Estimates, from a fitted model

ML-estimated volume per atom [Å³]
SrV2P2O14 (P212121), 14.67
F10WC2Cr3N2O, 14.15
V3SiS6 (P63/mcm), 17.15
Re3I7O7 (Pbcm), 26.3
NaSn6NCl18, 27.4
Rh7Nd3B2, 15.80
Ni2H16C4SeO15 (C2/c), 9.00
MgY2O4, 13.37
Rb5Na6(BO2)11, 13.13
H2(N3)Br, 13.58
RbPtF5, 15.85
AlAsSe3 (Pnma), 25.4
V2YbNaO7, 13.78
NaTe2H6S2NO4 (P21/c), 13.46
CoTi2F9, 13.93
Mo2LiP3O13 (P21/c), 12.68
YbSi0.6Ge1.4, 20.1
GeS0.3Se0.7 (Pnma), 22.1
AgZnRb2F6, 15.48
CaIr0.8Pt0.2O3, 11.51
VTc0.94Fe0.06, 13.74
Cd8Ce3B4, 19.31
TaTiCoO6, 10.67
ErTeCl7, 29.7
NiGeTeS6, 21.9
Rb3YP2O8, 16.02
Ge3Co, 15.67
Pd2YCa2F11, 13.42
Co3Mn2S1.63Se0.37, 13.52
Mo3ScLiK2O12, 16.04
InH5O2SeI3, 21.3
PtMgCl6 (P-1), 22.9